## monoclinic Ba₂Se₅Ti in P2₁/c, #14
ML-DFT-r2SCAN results
r2SCAN high-frequency relative permittivity: 6.45

## triclinic As₄FeH₄KO₁₄ in P-1, #2
ML-r²SCAN+U+rVV10 and HSE06 results
ε∞: 2.84

## CaYbInSe4 in Pnma
ML-DFT-r2SCAN results
r2SCAN high-frequency relative permittivity: 6.74

## monoclinic AgLaMgTe₃ in P2₁/m, #11
ML-DFT-HSE06 results
ε∞: 8.8

## cubic In₂O₄Sn in P2₁3, #198
ML-DFT-HSE06 results
ε∞: 4.60

## triclinic Mo₄O₃₇SZr₁₆ in P1, #1
ML-DFT-r2SCAN results
r2SCAN high-frequency relative permittivity: 5.49

## triclinic CaCoF₅ in P-1, #2
ML-r²SCAN+U and HSE06 results
ε∞: 2.24

## trigonal BaBiF₆Rb in P3, #143
ML-r²SCAN+U and HSE06 results
ε∞: 2.57